Surrogate-model predictions

rutile GeO2, As_int carrying total charge +1 / ML-HSE06 / activation energy for migration 0.8 eV
Ge, vacancy-assisted P on Ge sites (with V_Ge), q = +1, diamond-cubic / surrogate r2SCAN / energy barrier for diffusion (excluding formation) 1.4 eV
YF3 [Pnma], N in interstitial configuration, q = -1, orthorhombic / ML-r2SCAN / migration energy 0.89 eV
ZnO [P63mc], interstitial Al diffusion, wurtzite, charge +1 / surrogate HSE06 / migration barrier 1.1 eV